# Predictions of a model fitted to DFT for possibly hypothetical materials

Calculations on a (110)-oriented surface of MgTiIrIn intermetallic (F4̄3m) with ML-DFT-r2SCAN yield an Ead of H using r²SCAN of -0.87 eV.
With ML-r2SCAN+rVV10, we obtain for a Cs₂O(0001) [R3̄m]/PtTe(0001) [R3̄m] stack, lattice match 2 (remark: this method failed a lab check) a work of separation of 0.52 J/m².
Calculations on Rb₂LiGdBr₆ (rubidium lithium gadolinium bromide) (Fm3̄m) with ML-r2SCAN+rVV10 yield an estimated bandgap of 3.40 eV.
Calculations on non-crystalline Hf₀.₅₅Zr₀.₂₃Al₀.₂₂O₀.₈₁N₀.₇₂ with ML-r2SCAN with HSE06's shift (remark: a learned potential made the glass; this method failed a lab check) yield an estimated Tauc gap of 3.32 eV.
With ML-DFT-r2SCAN, we obtain for ScMg intermetallic (Pm3̄m) a bare plasma frequency ωpl of 4.26 eV.
With ML-r2SCAN+D3, we obtain for amorphous Si25Ge16Se41Te18 (remark: a learned potential made the glass) an E_form of -0.18 eV atom⁻¹.
Calculations on ErS₃ (erbium sulfide) (Pmmn) with ML-r2SCAN+rVV10 yield a bare plasma frequency ωpl of 5.03 eV.
With ML-r2SCAN with HSE06 band edges, we obtain for a Fe monovacancy in SnFe₂P₁₂ (tin iron phosphide) (Pbcn) (remark: further charges may be stable) a (0/-) level relative to the valence band maximum of 0.65 eV.
With ML-DFT-r2SCAN, we obtain for the (010) surface of Ni4Ti5SiO16 (Cm) a valence band maximum below the vacuum level of 6.23 eV.
With ML-DFT-HSE06, we obtain for CaSnAs₂ (calcium tin arsenide) (I4̄2d) an estimated bandgap of 1.34 eV.
With ML-DFT-r2SCAN, we obtain for a neutral Zn monovacancy in Mn₂Zn₃Al intermetallic (Cmmm) (μ_Zn at the Zn-rich limit) a defect formation energy of 1.13 eV.
Calculations on the (Cu_Rh + Rh_Cu) defect complex in Ca₈Y₁₂Cu₁₅Rh₅ intermetallic (P4/mmm) (charge: 0) with ML-DFT-r2SCAN yield a defect formation energy E_form of a closely spaced antisite pair of -0.04 eV.
Calculations on MgS0.9375Se0.0625/Al0.6875Ga0.3125As on GaAs(001) with ML-HSE06+SOC (remark: this method failed a lab check) yield a conduction band step from MgS₀.₉₃₇₅Se₀.₀₆₂₅ to Al₀.₆₈₇₅Ga₀.₃₁₂₅As of -0.07 eV.
Calculations on ScAg₇Zn₅ intermetallic (Imm2) with ML-DFT-r2SCAN yield an elastic shear modulus of 29.8 GPa.
With ML-r2SCAN+rVV10, we obtain for a MgTe(112̄0) [P6₃mc]/TiSe₂(0001) [P3̄m1] stack, lattice match 2 (remark: this method failed a lab check) a work of separation of 0.22 J/m².
Calculations on Sr₂AcIrO₆ (strontium actinium iridium oxide) (C2/m) with ML-DFT-HSE06 yield an estimated bandgap of 1.34 eV.
With ML-r2SCAN+rVV10, we obtain for non-crystalline HfO₂-MgO-Y₂O₃ (molar ratio 79:18.5:2.6) (remark: a learned potential made the glass) a mass per unit volume of 8.53 g/cm^3.
With ML-DFT-r2SCAN, we obtain for Zn2FeRe3F18 (P42/mmc) a bulk modulus B of 71 GPa.
Calculations on RuAl/AlN(0001) with ML-r2SCAN with HSE06 band edges (remark: this method failed a lab check) yield a Schottky barrier to the conduction band of 2.88 eV.
Calculations on a neutral O monovacancy in Li₂₄RuNb₇O₂₈ (lithium ruthenium niobium oxide) (P1) (μ_O at the O-rich limit) with ML-DFT-PBEsol yield a defect formation energy of 5.26 eV.
With ML-DFT-r2SCAN, we obtain for a (110)-oriented surface of CdVO₃ (cadmium vanadium oxide) (Pnma) a valence band maximum below the vacuum level of 4.66 eV.
With ML-DFT-r2SCAN, we obtain for CaPd5C3 (P21/c) (remark: without LO-TO splitting) a highest phonon wavenumber at q = 0 (without LO–TO splitting) of 1037 1/cm.
Calculations on the (301) surface of TlIn2GaTe4 (I222) with ML-r2SCAN+rVV10 yield a valence band maximum below the vacuum level of 4.79 eV.
Calculations on a substitutional Sb impurity at the Si site in Ag₂ZnSiS₄ (P4̄) (under the most favorable growth conditions for the defect) with ML-r2SCAN with HSE06 band edges (remark: further charges may be stable) yield a ΔHf (EF = E_VBM + Eg/2) of 1.12 eV.